# Learned estimates of DFT results for materials that may not exist

[ML-r²SCANh] Li2ZnGeB6Se5 (I-4): ε(0) = 9.5
[ML-r2SCAN] barium bismuthate (BaBiO3) (No. 14): ε(0) = 37.3
[ML-r2SCAN] CsTl2GaF6 (No. 166): ε(0) = 16.0
[ML-r²SCAN and r²SCAN+rVV10] NH4GdPO4F (Cc): ε(0) = 8.2
[ML-r²SCAN+U and HSE06] TlCrV2O6 (P1): ε(0) = 19.0
[ML-r²SCAN+U and HSE06] Ni3Fe2O5 (No. 71): ε(0) = 14.1
[ML-r²SCAN and r²SCAN+rVV10] HgSrTe2 (No. 5): ε(0) = 15.8
[ML-r²SCANh] Y12HfO20 (No. 197): ε(0) = 15.2
[ML-r²SCAN+U and HSE06] Ca2WMoO6 (No. 1): ε(0) = 18.3
[ML-r²SCANh] MgBe2P2 (No. 162): ε(0) = 16.3
[ML-r2SCAN] Pd2V2O7 (No. 15): ε(0) = 8.6
[ML-r2SCAN] Mg6GaNi3Cl2F19 (No. 1): ε(0) = 5.60
[ML-r2SCAN] Li2YScS4 (No. 10): ε(0) = 21.3
[ML-HSE06+D3] SrB2S4 (No. 125): ε(0) = 7.4
[ML-r²SCAN and HSE06] RbEr2Cu3Se5 (No. 63): ε(0) = 13.5
[ML-r2SCAN] TlBa2TaO6 (No. 87): ε(0) = 38.0